# Estimates from a network trained on simulations for real and hypothetical materials

When MgZnSiSnAs4 in Cmc21 is calculated with ML-HSE, the high-frequency dielectric constant is 10.1. When BiAgNb2O7 in I-4m2 is calculated with ML-HSE, the high-frequency dielectric constant is 5.29. When O₅W₂Zn in P2₁, No. 4 is calculated with ML-HSE, the high-frequency dielectric constant is 7.13. When LiO₆ScTe₂ in R3, No. 146 is calculated with ML-HSE, the high-frequency dielectric constant is 3.78.